Machine-learning estimates, not calculations

- 4H-SiC [P6_3mc, no. 186], diffusion of the Mg_{Si}-V_{Si} complex, -3 charge state: surrogate r²SCAN migration barrier 3.32 eV